{"formula": "Ra2ZnScO5", "sg": "I-4m2", "xc": "ML-r²SCAN", "remark": "without LO-TO splitting", "highest zone-center phonon frequency [cm⁻¹]": 589}
{"formula": "a-Ga0.8Sc0.2O1.09N0.27/Si", "xc": "ML-r²SCAN with hybrid band edges", "remark": "a learned potential made the glass; this method failed a lab check", "electron barrier [eV]": -0.12}
{"formula": "SrYNi2Ge4", "sg": "P4mm", "xc": "ML-r²SCAN", "plasma frequency [eV]": 4.48}
{"formula": "PtBi", "sg": "P63/mmc", "xc": "ML-PBEsol", "shear modulus [GPa]": 32.8}
{"formula": "Sc8Ru7Te2", "sg": "Pma2", "xc": "ML-r²SCAN", "plasma frequency [eV]": 3.01}
{"formula": "Pd(111) bonded to spinel-type ZnGa2O4(001)", "xc": "ML-r²SCAN+rVV10", "remark": "this method failed a lab check", "work of separation [J/m²]": 1.34}
{"formula": "Sr2Bi2O2Se3", "sg": "Pm", "xc": "ML-r²SCAN+rVV10", "remark": "without LO-TO splitting", "highest zone-center phonon frequency [cm⁻¹]": 549}
{"formula": "barium trimolybdate (BaMo3O10)", "sg": "P21/c", "case": "(100) face", "xc": "ML-r²SCAN", "ionization potential [eV]": 7.61}
{"formula": "Li2MgTi2N4", "sg": "R-3m", "case": "neutral N vacancy, N-rich", "xc": "ML-r²SCAN", "formation energy [eV]": 2.80}
{"formula": "MgNpCl6", "sg": "R-3", "case": "temp. 300 K", "xc": "ML-r²SCAN", "isotopically pure lattice thermal conductivity [W/(m K)]": 2.06}
{"formula": "Hf3Pt4Bi2Sb2", "sg": "I-42m", "case": "at 300 K", "xc": "ML-r²SCAN", "isotopically pure lattice thermal conductivity [W/(m K)]": 7.5}
{"formula": "CaSi2Al2O8 (001)", "sg": "Pnma", "xc": "ML-r²SCAN", "surface energy [J/m²]": 1.20}